Machine-learning estimates, not calculations

antiferrodistortive SrTiO₃, pair made of an indium atom occupying a strontium lattice site and a scandium atom occupying a titanium lattice site (InSr–ScTi) | surrogate HSE06 | binding energy (positive if they attract) (between neutral defects): 3.04 eV
theta-Al2O3 (C2/m), Ge on Al's site next to Sn on Al's site | ML-HSE06 | binding energy (positive if they attract) (between neutral defects): 1.32 eV
CdTe, pair made of a chlorine atom occupying a tellurium lattice site and a nitrogen atom occupying a tellurium lattice site (ClTe–NTe) | ML-estimated HSE06 | binding energy (positive if they attract) (Cl_Te(+1) + N_Te(-1) → Cl_Te–N_Te(0)): 0.34 eV
2H-WSe₂, pair made of a sodium atom occupying a tungsten lattice site and a vacancy on the selenium sublattice (NaW–VSe) | surrogate HSE06 | binding energy (positive if they attract) (Na_W(0) + v_Se(0) → Na_W–v_Se(0)): 1.66 eV
m-ZrO₂, pair made of a lithium atom occupying a zirconium lattice site and a copper interstitial (Li_Zr–Cuᵢ) | ML-predicted HSE06 | binding energy (positive if they attract) (Li_Zr(-3) + Cu_i(+2) → Li_Zr–Cu_i(-1)): 2.55 eV
diamond-cubic Ge (Fd-3m), As on Ge's site next to interstitial C | estimated HSE06 | binding energy (positive if they attract) (As_Ge(+1) + C_i(-1) + e⁻ → As_Ge–C_i(-1)): 0.76 eV
GaAs, pair made of a silicon atom occupying a gallium lattice site and a lithium interstitial (Si_Ga–Liᵢ) | estimated HSE06 | binding energy (positive if they attract) (between neutral defects): -0.13 eV
2H-MoS₂ (P6₃/mmc), pair made of a phosphorus atom occupying a sulfur lattice site and an oxygen interstitial (P_S–Oᵢ) | ML-predicted HSE06 | binding energy (positive if they attract) (P_S(-1) + O_i(0) → P_S–O_i(-1)): 0.25 eV
cubic Y₂O₃ (Ia3̄), pair made of a silver atom occupying an yttrium lattice site and a phosphorus atom occupying an oxygen lattice site (AgY–PO) | surrogate HSE06 | binding energy (positive if they attract) (Ag_Y(-2) + P_O(-1) → Ag_Y–P_O(-3)): 0.25 eV
CuAu-I ordered InGaAs2 (P-4m2), Mg on Ga's site next to Se on As's site, an ordered alloy | surrogate HSE06 | binding energy (positive if they attract) (Fermi level at the conduction band's bottom): 0.61 eV
m-HfO₂, pair made of a nitrogen atom occupying an oxygen lattice site and a beryllium interstitial (N_O–Beᵢ) | ML-predicted HSE06 | binding energy (positive if they attract) (N_O(+3) + Be_i(+2) → N_O–Be_i(+5)): -1.01 eV
4H-SiC, pair made of a germanium atom occupying a silicon lattice site and an antimony atom occupying a silicon lattice site (GeSi–SbSi) | surrogate HSE06 | binding energy (positive if they attract) (Ge_Si(0) + Sb_Si(+1) → Ge_Si–Sb_Si(+1)): -0.07 eV
Si, pair made of aluminum on a lattice site and a sodium interstitial (Al_Si–Naᵢ) | estimated HSE06 | binding energy (positive if they attract) (Al_Si(-1) + Na_i(+1) → Al_Si–Na_i(0)): 0.57 eV
GaP, pair made of a germanium atom occupying a gallium lattice site and an oxygen atom occupying a phosphorus lattice site (GeGa–OP) | ML-estimated HSE06 | binding energy (positive if they attract) (Fermi level at the conduction band's bottom): 1.29 eV
A-type La₂O₃, pair made of a carbon atom occupying a lanthanum lattice site and a silicon atom occupying an oxygen lattice site (CLa–SiO) | surrogate HSE06 | binding energy (positive if they attract) (C_La(-5) + Si_O(-2) → C_La–Si_O(-7)): 0.96 eV
zircon-type HfSiO₄, pair made of a tin atom occupying a hafnium lattice site and a vacancy on the oxygen sublattice (SnHf–VO) | surrogate HSE06 | binding energy (positive if they attract) (Sn_Hf(0) + v_O(+2) → Sn_Hf–v_O(+2)): 0.31 eV
MgO, pair made of a hydrogen interstitial and a lithium interstitial (Hᵢ–Liᵢ) | surrogate HSE06 | binding energy (positive if they attract) (Fermi level at the valence band's top): -0.22 eV
C (Fd3̄m), pair made of germanium on a lattice site and a potassium interstitial (Ge_C–Kᵢ) | ML-HSE06 | binding energy (positive if they attract) (Ge_C(0) + K_i(+1) + 2 e⁻ → Ge_C–K_i(-1)): -0.1 eV
β-Ga2O3 (C2/m), Hf on Ga's site next to interstitial Na | ML-predicted HSE06 | binding energy (positive if they attract) (Fermi level at mid-gap): -0.34 eV
2H-WS₂ (P6₃/mmc), pair made of a beryllium atom occupying a tungsten lattice site and an yttrium atom occupying a tungsten lattice site (BeW–YW) | ML-predicted HSE06 | binding energy (positive if they attract) (Fermi level at the conduction band's bottom): -1.26 eV
Si₂N₂O (Cmc2₁), pair made of a phosphorus atom occupying a silicon lattice site and a potassium interstitial (P_Si–Kᵢ) | ML-estimated HSE06 | binding energy (positive if they attract) (P_Si(-1) + K_i(+1) → P_Si–K_i(0)): 1.81 eV
quartz (SiO₂) (P3₂21), pair made of a sodium interstitial and an oxygen self-interstitial (Naᵢ–Oᵢ) | ML-HSE06 | binding energy (positive if they attract) (Fermi level at mid-gap): 1.99 eV
AlN, pair made of a lanthanum atom occupying an aluminum lattice site and a manganese interstitial (La_Al–Mnᵢ) | estimated HSE06 | binding energy (positive if they attract) (La_Al(0) + Mn_i(0) → La_Al–Mn_i(0)): 0.31 eV
wurtzite GaN (P63mc), O on N's site next to interstitial Cr | surrogate HSE06 | binding energy (positive if they attract) (O_N(+1) + Cr_i(0) + e⁻ → O_N–Cr_i(0)): 0.37 eV